monolayer InSe on NbN(100) | ML-r²SCAN+rVV10 | unrelaxed work of separation W_sep: 1.5 J/m²
monolayer GeSe on Zn(10-10) | ML-r²SCAN+rVV10 | unrelaxed work of separation W_sep: 0.6 J/m²
1L MoTe2 supported on Nb(110) | ML-r²SCAN+rVV10 | unrelaxed work of separation W_sep: 1.5 J/m²
monolayer MoSe2 on ZrSiS | ML-r²SCAN+rVV10 | unrelaxed work of separation W_sep: 0.3 J/m²
1L WSi2N4 supported on Pb(110) | ML-r²SCAN+rVV10 | unrelaxed work of separation W_sep: 0.3 J/m²
1L arsenene supported on Ti(0001) | ML-r²SCAN+rVV10 | unrelaxed work of separation W_sep: 4.2 J/m²
1L SnSe supported on TiC(100) | ML-r²SCAN+rVV10 | unrelaxed work of separation W_sep: 0.7 J/m²
monolayer SnSe on Ca2N | ML-r²SCAN+rVV10 | unrelaxed work of separation W_sep: 2.3 J/m²
monolayer ZrS2 on Ni(111) | ML-r²SCAN+rVV10 | unrelaxed work of separation W_sep: 1.6 J/m²
monolayer PtSe2 on ZrSiTe | ML-r²SCAN+rVV10 | unrelaxed work of separation W_sep: 0.3 J/m²
monolayer MoSi2N4 on Nb2CS2 | ML-r²SCAN+rVV10 | unrelaxed work of separation W_sep: 0.3 J/m²
1L MoTe2 supported on Td-WTe2 | ML-r²SCAN+rVV10 | unrelaxed work of separation W_sep: 0.3 J/m²
monolayer HfSe2 on Mo(111) | ML-r²SCAN+rVV10 | unrelaxed work of separation W_sep: 1.7 J/m²
1L WS2 supported on Cd(0001) | ML-r²SCAN+rVV10 | unrelaxed work of separation W_sep: 0.4 J/m²
1L InSe supported on ZrTe2 | ML-r²SCAN+rVV10 | unrelaxed work of separation W_sep: 0.3 J/m²
1L TiS3 supported on 1T-TaS2 | ML-r²SCAN+rVV10 | unrelaxed work of separation W_sep: 0.3 J/m²